Surrogate-model predictions

With surrogate r2SCAN+rVV10, we obtain for I4/mmm VNi3(001) on P-3m1 CaMg2N2(10-11) (remark: this method failed a lab check: work of separation) a work of separation of 2.1 J/m². Calculations on LiTa3O8(110) (C2/c) deposited on Ca2Ge(001) (Pnma) with surrogate r2SCAN+rVV10 yield a work of separation of 1.52 J/m². With surrogate r2SCAN+rVV10, we obtain for SrMg(100) (Pm-3m) deposited on SnSe(100) (Pnma) (remark: this method failed a lab check: work of separation) a work of separation of 1.29 J/m². With surrogate r2SCAN+rVV10, we obtain for CuSe2(010) (Pnnm) deposited on MgCl2(0001) (P-3m1) (remark: this method failed a lab check: work of separation) a work of separation of 0.18 J/m². Calculations on MnTiO3(01-12) (R-3) deposited on AlGaN2(100) (Pmc21) [wurtzite (11-20)] with surrogate r2SCAN+rVV10 yield a work of separation of 3.21 J/m². With surrogate r2SCAN+rVV10, we obtain for Rh(111) (Fm-3m) deposited on BaS(100) (Fm-3m) (remark: this method failed a lab check: work of separation) a work of separation of 1.38 J/m². With surrogate r2SCAN+rVV10, we obtain for Pt(111) (Fm-3m) deposited on Pd4Se(110) (P-421c) a work of separation of 3.53 J/m². With surrogate r2SCAN+rVV10, we obtain for Cr3C2(001) (Pnma) deposited on Rh2O3(100) (Pbcn) (remark: this method failed a lab check: work of separation) a work of separation of 3.95 J/m². With surrogate r2SCAN+rVV10, we obtain for Ti2GaC(0001) (P63/mmc) deposited on MnSe(100) (Fm-3m) (remark: this method failed a lab check: work of separation) a work of separation of 2.72 J/m². Calculations on Nb3S4(10-10) (P63/m) deposited on NbRh3(100) (Pm-3m) with surrogate r2SCAN+rVV10 yield a work of separation of 2.25 J/m². With surrogate r2SCAN+rVV10, we obtain for NbSe3(10-1) (P21/m) deposited on K2PdCl4(100) (P4/mmm) (remark: this method failed a lab check: work of separation) a work of separation of 0.23 J/m². With surrogate r2SCAN+rVV10, we obtain for ZrSi(010) (Cmcm) deposited on Zr3Ge(100) (P42/n) a work of separation of 3.1 J/m². With surrogate r2SCAN+rVV10, we obtain for Al(110) (Fm-3m) deposited on Sb2Se3(100) (Pnma) (remark: this method failed a lab check: work of separation) a work of separation of 0.66 J/m². Calculations on AuSn(0001) (P63/mmc) deposited on AuZn(111) (Pm-3m) with surrogate r2SCAN+rVV10 yield a work of separation of 2.27 J/m². With surrogate r2SCAN+rVV10, we obtain for RbNdS2(10-11) (R-3m) deposited on GaN(110) (F-43m) a work of separation of 0.53 J/m². With surrogate r2SCAN+rVV10, we obtain for NbRh3(110) (Pm-3m) deposited on TiAl3(001) (I4/mmm) a work of separation of 4.75 J/m². With surrogate r2SCAN+rVV10, we obtain for NbPd3(001) (I4/mmm) deposited on CuSe2(010) (Pnnm) a work of separation of 3.01 J/m². Calculations on Ni5Ge3(100) (C2) deposited on Mo2GaC(10-10) (P63/mmc) with surrogate r2SCAN+rVV10 yield a work of separation of 2.67 J/m². With surrogate r2SCAN+rVV10, we obtain for Ni3Si(100) (Pm-3m) deposited on NiTe2(0001) (P-3m1) a work of separation of 2.6 J/m². Calculations on YGa2(10-11) (P6/mmm) deposited on YSi2(10-11) (P6/mmm) with surrogate r2SCAN+rVV10 yield a work of separation of 2.18 J/m². Calculations on ZrSi2(010) (Cmcm) deposited on ScAuSn(110) (F-43m) with surrogate r2SCAN+rVV10 (remark: this method failed a lab check: work of separation) yield a work of separation of 2.44 J/m². With surrogate r2SCAN+rVV10, we obtain for LaOBr(001) (P4/nmm) deposited on SrO(100) (Fm-3m) a work of separation of 0.28 J/m². Calculations on Pa-3 MgSe2(110) on P42/m PdS(110) with surrogate r2SCAN+rVV10 yield a work of separation of 0.73 J/m². Calculations on PdSb2(111) (Pa-3) deposited on Al2O3(01-12) (R-3c) with surrogate r2SCAN+rVV10 (remark: this method failed a lab check: work of separation) yield a work of separation of 0.91 J/m². With surrogate r2SCAN+rVV10, we obtain for ThRh3(100) (Pm-3m) deposited on Ba2In2O5(100) (Ima2) (remark: this method failed a lab check: work of separation) a work of separation of 2.35 J/m². With surrogate r2SCAN+rVV10, we obtain for the interface between Pb(001) and C(110) (diamond type) (remark: this method failed its lab check) a work of separation of 1.84 J/m². With surrogate r2SCAN+rVV10, we obtain for Ta2Si(101) (I4/mcm) deposited on Gd2BiO2(001) (I4/mmm) a work of separation of 2.57 J/m². With surrogate r2SCAN+rVV10, we obtain for TiIr3(110) (Pm-3m) deposited on LaAlO3(0001) (R-3c) (remark: this method failed a lab check: work of separation) a work of separation of 1.65 J/m². With surrogate r2SCAN+rVV10, we obtain for Rb2PtS2(013) (Immm) deposited on Na2HgO2(001) (I4/mmm) a work of separation of 0.44 J/m². Calculations on V3S(110) (I-42m) deposited on Nb5B6(010) (Cmmm) with surrogate r2SCAN+rVV10 yield a work of separation of 4.98 J/m². Calculations on Zr(10-11) (P63/mmc) deposited on Nb2C(100) (Pnma) with surrogate r2SCAN+rVV10 yield a work of separation of 4.4 J/m². Calculations on TiC(100) (Fm-3m) deposited on Zr3O(11-23) (R-3c) with surrogate r2SCAN+rVV10 yield a work of separation of 3.74 J/m².